ML estimates for materials that may not exist (not simulated directly):

## Cu₂SiSe₃ (space group Cc)
ML-r2SCAN+rVV10 results
Tr(κL)/3 of the isotopically pure material at 300 K (BTE, r2SCAN functional): 3.4 W/(m·K)

## Rb2AgNbS4 (space group Fddd), at 300 K
ML-r2SCAN+rVV10 results
isotope-pure lattice thermal conductivity (LTC): 0.49 W/(m·K)

## SnCdCs₂Se₄ (space group Pca2₁), temperature: 300
ML-r2SCAN+rVV10 results
Tr(κL)/3 of the isotopically pure material at 300 K (BTE, r2SCAN functional): 0.38 W/(m·K)

## Rb3Ag2GaSe4 (space group Pna21)
ML-r2SCAN+rVV10 results
Tr(κL)/3 of the isotopically pure material at 300 K (BTE, r2SCAN functional): 0.307 W/(m·K)

## NiCeO₃ (space group R3̄c), T = 300 K
ML-r2SCAN+U results
isotope-pure lattice thermal conductivity (LTC): 5.1 W/(m·K)

## Zn₂SrAs₂ (space group P3̄m1), T = 300 K
ML-r2SCAN meta-GGA results
isotope-pure lattice thermal conductivity (LTC): 5.2 W/(m·K)

## W₂NiZr₂CaO₁₂ (space group P4/nmm), T = 300 K
ML-r2SCAN+U results
isotope-pure lattice thermal conductivity (LTC): 3.6 W/(m·K)

## PSbO₄ (space group P1̄)
ML-r2SCAN meta-GGA results
Tr(κL)/3 of the isotopically pure material at 300 K (BTE, r2SCAN functional): 1.39 W/(m·K)

## TaCrNi₂O₆ (space group R3), T = 300 K
ML-r2SCAN+U results
isotope-pure lattice thermal conductivity (LTC): 11.7 W/(m·K)

## AlMnGd₃S₇ (space group P6₃), T = 300 K
ML-r2SCAN meta-GGA results
isotope-pure lattice thermal conductivity (LTC): 1.74 W/(m·K)

## Tl₂La₃Na₅Se₁₀ (space group R3̄m)
ML-r2SCAN meta-GGA results
Tr(κL)/3 of the isotopically pure material at 300 K (BTE, r2SCAN functional): 0.95 W/(m·K)

## C₁₆H₁₄S₄ (space group P2₁/c), T = 300 K
ML-r2SCAN+rVV10 results
isotope-pure lattice thermal conductivity (LTC): 1.59 W/(m·K)